Surrogate-model predictions (not simulated directly).

Pt (Fm-3m, no. 225), dilute Rh impurity
functional: ML-DFT-r2SCAN
impurity solution energy relative to its pure element: -0.20 eV